Estimated by a model fitted to DFT

Crystal & System & Method & Complex binding energy for $\mathrm{Sr_{Zr}}^{0}$ + $\mathrm{Zn_{Zr}}^{0}$ -> ($\mathrm{Sr_{Zr}}$-$\mathrm{Zn_{Zr}}$)$^{0}$ (energy released on pairing) [eV] \\
\hline
monoclinic ZrO$_{2}$ & zinc-on-zirconium substitution next to a strontium-on-zirconium substitution & surrogate HSE06 & 1.42 \\